Machine-learning estimates

CaCe₄In₂S₆O₂₀ [R3m, #160] by ML-r2SCAN -> minimum phonon thermal conductivity 0.85 W/(m K)
Nb4O [Pm-3m] by ML-r²SCAN+rVV10 (remark: probably metallic, and in good metals electrons carry most of the heat) -> minimum phonon thermal conductivity 1.11 W/(m K)
Sc2S3 [C2/m] by ML-r2SCAN -> minimum phonon thermal conductivity 1.03 W/(m K)
Zr₂TiInC [P4/mmm, #123] by ML-r2SCAN (remark: probably metallic, and in good metals electrons carry most of the heat) -> minimum phonon thermal conductivity 1.07 W/(m K)
LaIn₄Ni₄Sn₂ [Cm, #8] by ML-r2SCAN (remark: probably metallic, and in good metals electrons carry most of the heat) -> minimum phonon thermal conductivity 0.661 W/(m K)
Ba10In3Ni6Ag2Rh2 [Cmmm] by ML-r2SCAN (remark: probably metallic, and in good metals electrons carry most of the heat) -> minimum phonon thermal conductivity 0.343 W/(m K)
M'-erbium orthotantalate by ML-r2SCAN -> minimum phonon thermal conductivity 1.18 W/(m K)
KRuH₃ [P6₃/mmc, #194] by ML-r2SCAN -> minimum phonon thermal conductivity 0.87 W/(m K)
C₁₂H₄₀As₂Ni₃N₈S₈ [P1̄, #2] by ML-r²SCAN+rVV10 -> minimum phonon thermal conductivity 0.88 W/(m K)
Ba2AgScSe4 [P2/m] by ML-r2SCAN -> minimum phonon thermal conductivity 0.478 W/(m K)
Co2Cu4H30C22N17 [P-1] by ML-r²SCAN+rVV10 -> minimum phonon thermal conductivity 0.97 W/(m K)
SbNiRuIn [R3̄m, #166] by ML-r2SCAN (remark: probably metallic, and in good metals electrons carry most of the heat) -> minimum phonon thermal conductivity 0.762 W/(m K)
Ca₃Ta₆Ga₆Ge₂Pd₈ [I4/mmm, #139] by ML-r2SCAN (remark: probably metallic, and in good metals electrons carry most of the heat) -> minimum phonon thermal conductivity 0.739 W/(m K)
TiRu₂Rh [P4/mmm, #123] by ML-r2SCAN (remark: probably metallic, and in good metals electrons carry most of the heat) -> minimum phonon thermal conductivity 1.29 W/(m K)
Sr2Ti3Zn3GaMoAu4 [P-1] by ML-r2SCAN (remark: probably metallic, and in good metals electrons carry most of the heat) -> minimum phonon thermal conductivity 0.573 W/(m K)
Sc₂SeS₂ [I4/mmm, #139] by ML-r2SCAN -> minimum phonon thermal conductivity 0.828 W/(m K)
Sr₂InTaS₆ [P2₁/c, #14] by ML-r²SCAN+rVV10 -> minimum phonon thermal conductivity 0.712 W/(m K)
C₁₂H₁₂Co₃N₈ [P1̄, #2] by ML-r²SCAN+rVV10 -> minimum phonon thermal conductivity 1.16 W/(m K)
Ga₃Fe₁₈Co₈P [Amm2, #38] by ML-r2SCAN (remark: probably metallic, and in good metals electrons carry most of the heat) -> minimum phonon thermal conductivity 1.33 W/(m K)
Be₄SiN₄ [Pmma, #51] by ML-r2SCAN -> minimum phonon thermal conductivity 3.10 W/(m K)
CdAlO₄ [P2₁/c, #14] by ML-r²SCAN+U -> minimum phonon thermal conductivity 1.34 W/(m K)
Y₂Ni₂Cu [Immm, #71] by ML-r2SCAN (remark: probably metallic, and in good metals electrons carry most of the heat) -> minimum phonon thermal conductivity 0.701 W/(m K)
HfScZn6Au [P-3m1] by ML-r2SCAN (remark: probably metallic, and in good metals electrons carry most of the heat) -> minimum phonon thermal conductivity 0.755 W/(m K)
Ga₃Ge₂Pd₂Pt₃ [R3̄, #148] by ML-r2SCAN (remark: probably metallic, and in good metals electrons carry most of the heat) -> minimum phonon thermal conductivity 0.706 W/(m K)